Machine-learning estimates, not calculations

alpha-Al2O3 (space group R-3c), S on O's site next to Si on Al's site by ML-predicted hybrid DFT (HSE06) -> pairing energy (EF at midgap, > 0 is attractive) 0.29 eV
m-zirconium(IV) oxide, Ti-Na pair (Ti_{Zr}–Na_{i}) by ML-predicted hybrid DFT (HSE06) -> pairing energy (neutral pair from neutral constituents, > 0 is attractive) 2.08 eV